SnZrCl3F3 (No. 163) | ML-r2SCAN+rVV10 | isochoric specific heat capacity (298 K) 0.48 kJ/(kg K)
AlScBa2S5 (No. 36) | ML-r2SCAN+rVV10 | isochoric specific heat capacity (298 K) 0.40 kJ/(kg K)
VCrBa2O6 (No. 225) | ML-r2SCAN+U | isochoric specific heat capacity (298 K) 0.43 kJ/(kg K)
Rb3(HSeO4)(SeO4) (P21/m) | ML-DFT (r2SCAN) | isochoric specific heat capacity (298 K) 0.47 kJ/(kg K)
Te3Al2Si2 (No. 71) | ML-DFT (r2SCAN) | isochoric specific heat capacity (298 K) 0.32 kJ/(kg K)
CoFeCr4Sb2O12 (No. 14) | ML-r2SCAN+U | isochoric specific heat capacity (298 K) 0.49 kJ/(kg K)
Na3Y2BiSe6 (C2/m) | ML-r2SCAN+rVV10 | isochoric specific heat capacity (298 K) 0.31 kJ/(kg K)
GaZn2CuSe4 (No. 160) | ML-DFT (r2SCAN) | isochoric specific heat capacity (298 K) 0.33 kJ/(kg K)
ZnSrGeF6 (No. 143) | ML-DFT (r2SCAN) | isochoric specific heat capacity (298 K) 0.59 kJ/(kg K)
Mn12Al6Cr3C10 (P-4m2) | ML-DFT (r2SCAN) | isochoric specific heat capacity (298 K) 0.54 kJ/(kg K)
Be2CaS3 (No. 43) | ML-DFT (r2SCAN) | isochoric specific heat capacity (298 K) 0.78 kJ/(kg K)
Ca6Sr9Ba5O20 (No. 4) | ML-DFT (r2SCAN) | isochoric specific heat capacity (298 K) 0.43 kJ/(kg K)
InNiTeO6 (No. 102) | ML-r2SCAN+U | isochoric specific heat capacity (298 K) 0.42 kJ/(kg K)
CaScSeO6 (P42nm) | ML-r2SCAN+U | isochoric specific heat capacity (298 K) 0.66 kJ/(kg K)
NiLiRb2Cl6 (No. 164) | ML-r2SCAN+U+rVV10 | isochoric specific heat capacity (298 K) 0.53 kJ/(kg K)
CaO6 (No. 221) | ML-DFT (r2SCAN) | isochoric specific heat capacity (298 K) 1.1 kJ/(kg K)
HfPdAs (P-62m) | ML-DFT (r2SCAN) | isochoric specific heat capacity (298 K) 0.20 kJ/(kg K)
MnTiB2O6 (No. 148) | ML-r2SCAN+U | isochoric specific heat capacity (298 K) 0.71 kJ/(kg K)
BaCaZnAsP (Cmc21) | ML-DFT (r2SCAN) | isochoric specific heat capacity (298 K) 0.34 kJ/(kg K)
Hf3Mg2Te3O12 (C2/m) | ML-DFT (r2SCAN) | isochoric specific heat capacity (298 K) 0.33 kJ/(kg K)
CsAg3S2 (C2/m) | ML-DFT (r2SCAN) | isochoric specific heat capacity (298 K) 0.28 kJ/(kg K)
AlBiMg2S5 (No. 36) | ML-DFT (r2SCAN) | isochoric specific heat capacity (298 K) 0.46 kJ/(kg K)
SrZnMoF6 (P3) | ML-DFT (r2SCAN) | isochoric specific heat capacity (298 K) 0.55 kJ/(kg K)
V2Cd3O8 (No. 64) | ML-DFT (r2SCAN) | isochoric specific heat capacity (298 K) 0.44 kJ/(kg K)
Ta4CuNiO12 (No. 65) | ML-r2SCAN+U | isochoric specific heat capacity (298 K) 0.33 kJ/(kg K)
CaMn3Br8 (R-3m) | ML-r2SCAN+U+rVV10 | isochoric specific heat capacity (298 K) 0.35 kJ/(kg K)
HfZn2CuTe4 (No. 121) | ML-DFT (r2SCAN) | isochoric specific heat capacity (298 K) 0.22 kJ/(kg K)
Ag4FeIn2Al2Sb2S12 (No. 2) | ML-DFT (r2SCAN) | isochoric specific heat capacity (298 K) 0.38 kJ/(kg K)
CrInO3 (No. 14) | ML-r2SCAN+U | isochoric specific heat capacity (298 K) 0.44 kJ/(kg K)
SrTlGa2NO3 (C2/c) | ML-DFT (r2SCAN) | isochoric specific heat capacity (298 K) 0.33 kJ/(kg K)
ZrRb2Br6 (No. 164) | ML-DFT (r2SCAN) | isochoric specific heat capacity (298 K) 0.29 kJ/(kg K)
Sn2KTe4 (No. 63) | ML-r2SCAN+rVV10 | isochoric specific heat capacity (298 K) 0.22 kJ/(kg K)